| Compound | Space group | Theory | Remark | Result |
|---|---|---|---|---|
| Mn$_{5}$Rh$_{6}$Ga | Immm, No. 71 | ML-r2SCAN | - | cell volume per atom 13.7 Å³ per atom |
| YPdIn$_{4}$ | Cmcm, No. 63 | ML-r2SCAN | probably metallic, and in good metals electrons carry most of the heat | glass limit of κ$_{lat}$ 0.526 W m-1 K-1 |
| VFeRuAl | F$\bar{4}$3m, No. 216 | ML-r2SCAN | - | DOS(E$_{F}$) 0.0527 per eV per atom |
| Sc$_{8}$Au$_{2}$C$_{3}$P$_{3}$ | P$\bar{3}$m1, No. 164 | ML-r2SCAN | - | absorptive part ε$_{2}$ of the complex permittivity for 633 nm light 17.2 |
| Zn$_{5}$Nb$_{4}$Mn | C2/m, No. 12 | ML-r2SCAN | - | reflectance at a wavelength of 550 nm 54.6 % |
| Pb3Pd3O10 | Imm2 | ML-r2SCAN | - | modulus of elasticity in tension 162 GPa |
| C$_{18}$H$_{17}$PO | P$\bar{1}$, No. 2 | ML-r²SCAN+rVV10 shifted to the HSE06 gap | - | photovoltaic efficiency limit of a 0.5 μm film from direct optical transitions 0.0 % |
| SrRaF$_{4}$ | P4/mmm, No. 123 | ML-r²SCAN + SOC | - | conduction-band spin splitting 0.0 meV |